{"compound": "PbCaVO₅H", "space_group": "P2₁2₁2₁", "method": "ML-r2SCAN+U", "modulus of elasticity in shear [GPa]": 31.6}
{"compound": "VSi5", "space_group": "C2/m", "method": "ML-r2SCAN meta-GGA", "modulus of elasticity in shear [GPa]": 95}
{"compound": "PtAs2", "space_group": "Pnnm", "method": "ML-r2SCAN meta-GGA", "modulus of elasticity in shear [GPa]": 86}
{"compound": "Cu₈TeS₄", "space_group": "Cm", "method": "ML-r2SCAN meta-GGA", "modulus of elasticity in shear [GPa]": 22.1}
{"compound": "ordered NaIn₀.₅Ga₀.₅Te₂", "space_group": "I4̄2m", "method": "ML-r2SCAN+rVV10", "modulus of elasticity in shear [GPa]": 11.2}
{"compound": "TaAg₃S₄", "space_group": "Pnma", "method": "ML-r2SCAN+rVV10", "modulus of elasticity in shear [GPa]": 9.4}
{"compound": "C₄O₈N₈Pa₄", "space_group": "P2₁/c", "method": "ML-r2SCAN+rVV10", "modulus of elasticity in shear [GPa]": 45.8}
{"compound": "SnCa₂Te₄", "space_group": "Fd3̄m", "method": "ML-r2SCAN+rVV10", "modulus of elasticity in shear [GPa]": 11.6}